Properties predicted by machine learning for possibly hypothetical materials (not first-principles results):

L12 Ni3Si(110)/orthorhombic MoO3(100) interface by ML-r2SCAN+rVV10 with HSE06 band edges (remark: this method failed a lab check) => electron barrier 0.2 eV
KNb0.75Ta0.25O3/LaY0.25Al0.75O3 heterojunction, pseudomorphic on Ba0.5Sr0.5HfO3(001) by an ML model of a dielectric-dependent hybrid with spin–orbit coupling (remark: this method failed a lab check) => hole barrier from the first layer into the second 0.3 eV
double perovskite Ca3WO6(001)/cubic SrTiO3(100) interface, lattice match 2 by ML-r2SCAN+rVV10 (remark: this method failed a lab check) => work of separation 2.6 J/m²
CsCr3O8(3-2-11) surface in P-3 by ML-r2SCAN => ionization energy 6.4 eV
La0.5Bi0.5Sc0.75In0.25O3/CaZrO3 heterojunction, pseudomorphic on PbZr0.25Hf0.75O3(001) by an ML model of a dielectric-dependent hybrid with spin–orbit coupling (remark: this method failed a lab check) => electron barrier from the first layer into the second 1.1 eV
KSr6CaBi3Te3(13-41) surface in R3 by ML-r2SCAN+rVV10 => surface energy 0.6 J/m2
Mg2Co in I4/mcm by ML-r2SCAN => shear modulus 34 GPa
GeAs4Pb3S14(01-1) surface in P1, from the bulk band edges by ML-HSE06 => ionization energy 6.3 eV
amorphous Si0.66Te0.34O1.063N0.624 by ML-r2SCAN+rVV10 (remark: a learned potential made the glass) => Young's modulus 89 GPa
Ba9FeBiTe7O33 in P21/c by ML-G0W0 with spin-orbit coupling => estimated band gap 3.2 eV
cubic LaMg(100)/SiF3(110) [Fm-3m] interface by ML-r2SCAN+rVV10 with HSE06 band edges (remark: this method failed a lab check) => electron barrier 2.2 eV
BaYSnP3 in P-1 by ML-r2SCAN+rVV10 => mean electron mass 0.4 m_e
W(110) on ZnTiO3(10−14) (ilmenite structure) by ML-r2SCAN+rVV10 (remark: this method failed a lab check) => work of separation 2.1 J/m²
cubic AlP(110)/TaN(10-10) [P-6m2] interface by ML-r2SCAN+rVV10 (remark: this method failed a lab check) => work of separation 1.0 J/m²
Ra3Si3Ag6Se4S8 in Ama2 by ML-r2SCAN => electronic permittivity by r2SCAN 5.7
WO2 in P63/mmc, S on O's site by ML-r2SCAN (remark: further charges may be stable) => transition level above valence band (0/-1) 2.1 eV